Machine-learning estimates, not calculations

formula  method  remark  work of separation W_sep [J m-2]
Pm-3m LuPd (100) on an Imm2 Cu2GeTe3 (010) substrate  estimated r2SCAN+rVV10  -  2.27
Fm-3m CoSi2(110) on P63/mmc K3Sb(0001)  estimated r2SCAN+rVV10  this method failed a lab check: work of separation  0.86
Fm-3m Al(100) on P-6m2 MoC(10-11)  estimated r2SCAN+rVV10  -  3.45
Li2O (110) (antifluorite type) with a Ni (111) overlayer  estimated r2SCAN+rVV10  this method failed a lab check: a work of adhesion's change between two substrates  1.37
TaN-ended TaN (11−21) (ε-TaN structure) with a Li (110) overlayer  estimated r2SCAN+rVV10  this method has passed no lab check, and failed one on pairs that react  2.18
B-ended MgB2 (0001) (aluminium diboride type) with a V (110) overlayer  estimated r2SCAN+rVV10  this method has passed no lab check, and failed one on pairs that react  6.99
Fm-3m Li2S (110) on a Pm-3m SrTiO3 (110) substrate  estimated r2SCAN+rVV10  -  1.27
N-ended TaN (0001) (tungsten carbide structure) with a Be (0001) overlayer  estimated r2SCAN+rVV10  this method has passed no lab check, and failed one on pairs that react  4.31
Fm-3m Co2MnAl (100) on a Pnma CaZrO3 (010) substrate  estimated r2SCAN+rVV10  this method failed a lab check: work of separation  2.12
P6/mmm YB2 (11-20) on a P63mc MoN (10-10) substrate  estimated r2SCAN+rVV10  -  3.34
P63/mmc TaS2 (0001) on a Cmcm SrSn (111) substrate  estimated r2SCAN+rVV10  -  1.31
P42/mnm SnO2 (100) on a Pnma BaBr2 (100) substrate  estimated r2SCAN+rVV10  -  0.9
ZrN (001) (rock salt type) with a V (110) overlayer  estimated r2SCAN+rVV10  this method has passed no lab check, and failed one on pairs that react  3.3
Al2SiO5 (101) (andalusite type) with a V (110) overlayer  estimated r2SCAN+rVV10  this method failed a lab check: a work of adhesion's change between two substrates  1.83
Im-3m W (100) on a C2/c LaNbO4 (110) substrate  estimated r2SCAN+rVV10  this method failed a lab check: work of separation  1.75
P-4m2 InGaP2 (112) [zincblende (110)] on a Fddd RuAl2 (111) substrate  estimated r2SCAN+rVV10  -  1.72
Fd-3m LaRh2 (100) on a P4/nmm BiOCl (001) substrate  estimated r2SCAN+rVV10  this method failed a lab check: work of separation  0.94
P63/mmc CuS (0001) on a Pm-3m TiIr3 (111) substrate  estimated r2SCAN+rVV10  -  2.51
P63/mmc AlTi4N3 (0001) on a R3m InSe (0001) substrate  estimated r2SCAN+rVV10  this method failed a lab check: work of separation  2.37
P63/mmc AuSn (10-10) on a Pm-3m LaMg (100) substrate  estimated r2SCAN+rVV10  -  2.48
Cmmm BiTi8O7 (010) on a R-3m RbDyS2 (10-14) substrate  estimated r2SCAN+rVV10  this method failed a lab check: work of separation  1.09
C2/m Ni3Sn4(001) on P63/mmc Hf(10-10)  estimated r2SCAN+rVV10  -  3.19
P63/mmc CuS(0001) on P-6m2 LiPd(10-10)  estimated r2SCAN+rVV10  -  2.01
P63/mmc Ti3SiC2(0001) on Pm-3m TiIr3(110)  estimated r2SCAN+rVV10  -  5.9